1. Ba7Er7Ag7HgS22 in No. 11, T = 300 K: ML-r²SCAN isotopically pure lattice thermal conductivity 0.85 W/(m K)
2. CaScTiN3 in No. 9, temperature: 300: ML-r²SCAN mean lattice thermal conductivity with one isotope of each element at 300 K by the Boltzmann equation in r2SCAN 8.5 W/(m K)
3. Cs2NaRhF6 in No. 12, T = 300 K: ML-r2SCAN+U isotopically pure lattice thermal conductivity 1.13 W/(m K)
4. Rb2PdF6 in P-3m1, at 300 K: ML-r²SCAN isotopically pure lattice thermal conductivity 1.04 W/(m K)
5. Sr3Ga2N4 in No. 52, T = 300 K: ML-r²SCAN isotopically pure lattice thermal conductivity 2.71 W/(m K)
6. CaBa2SrCe3ThAs8 in No. 12, temperature: 300: ML-r2SCAN+rVV10 mean lattice thermal conductivity with one isotope of each element at 300 K by the Boltzmann equation in r2SCAN 5.5 W/(m K)
7. Sr5Mn5TeS3O14 in No. 41, T = 300 K: ML-r2SCAN+rVV10 isotopically pure lattice thermal conductivity 1.49 W/(m K)
8. Y3AlPo6 in No. 36, temperature: 300: ML-r2SCAN+rVV10 mean lattice thermal conductivity with one isotope of each element at 300 K by the Boltzmann equation in r2SCAN 1.07 W/(m K)
9. MgTa2O5 in No. 163, temperature: 300: ML-r²SCAN mean lattice thermal conductivity with one isotope of each element at 300 K by the Boltzmann equation in r2SCAN 6.9 W/(m K)
10. Ca4Nb2O9 in No. 2: ML-r2SCAN+rVV10 mean lattice thermal conductivity with one isotope of each element at 300 K by the Boltzmann equation in r2SCAN 2.71 W/(m K)
11. lithium astatide in No. 186: ML-r2SCAN+rVV10 mean lattice thermal conductivity with one isotope of each element at 300 K by the Boltzmann equation in r2SCAN 2.26 W/(m K)
12. InGa3As2P2 in P2/c, at 300 K: ML-r²SCAN isotopically pure lattice thermal conductivity 23.7 W/(m K)
13. Be2SnSiAs4 in No. 82: ML-r²SCAN mean lattice thermal conductivity with one isotope of each element at 300 K by the Boltzmann equation in r2SCAN 38 W/(m K)
14. Ba6HfO8 in No. 225, T = 300 K: ML-r²SCAN isotopically pure lattice thermal conductivity 1.79 W/(m K)
15. ThRhSb in F-43m, temperature: 300: ML-r²SCAN mean lattice thermal conductivity with one isotope of each element at 300 K by the Boltzmann equation in r2SCAN 3.9 W/(m K)
16. Al2GeS4 in Cccm: ML-r2SCAN+D4 mean lattice thermal conductivity with one isotope of each element at 300 K by the Boltzmann equation in r2SCAN 1.66 W/(m K)
17. Ta2Co2InSb in No. 122, temperature: 300: ML-r²SCAN mean lattice thermal conductivity with one isotope of each element at 300 K by the Boltzmann equation in r2SCAN 16.9 W/(m K)
18. Sr2MgAl6H6O15 in No. 23, T = 300 K: ML-r²SCAN isotopically pure lattice thermal conductivity 3.9 W/(m K)
19. BeZn3CdRuSe10 in No. 14, T = 300 K: ML-r²SCAN isotopically pure lattice thermal conductivity 1.51 W/(m K)
20. LiZnBO3 in No. 2, temperature: 300: ML-r²SCAN mean lattice thermal conductivity with one isotope of each element at 300 K by the Boltzmann equation in r2SCAN 9.5 W/(m K)
21. Sr7CaBi2Pb4S15 in No. 139, temperature: 300: ML-r2SCAN+rVV10 mean lattice thermal conductivity with one isotope of each element at 300 K by the Boltzmann equation in r2SCAN 2.06 W/(m K)
22. Sr2S5 in No. 9, T = 300 K: ML-r2SCAN+rVV10 isotopically pure lattice thermal conductivity 1.00 W/(m K)
23. Ni3Ga2GeO8 in No. 1: ML-r²SCAN mean lattice thermal conductivity with one isotope of each element at 300 K by the Boltzmann equation in r2SCAN 19.8 W/(m K)
24. BaSm2S4 in No. 62, T = 300 K: ML-r2SCAN+rVV10 isotopically pure lattice thermal conductivity 2.78 W/(m K)